Crystal; Space group; Method; B_0 [GPa]
K4SrCaAs8S24; P-1; ML-r2SCAN; 14.6
RhIr3GaSi3; #143; ML-PBEsol; 222
Y9Zr3C4N6; #119; ML-r2SCAN; 154
SrCuMnS3; #11; ML-r2SCAN; 59
Mo3Pd; #223; ML-r2SCAN; 265
Cs2PdCl4; #123; ML-r²SCAN+rVV10; 14.0
Sn5Mg6; R-3m; ML-PBEsol; 45.9
Ta2NbC3; #71; ML-r2SCAN; 332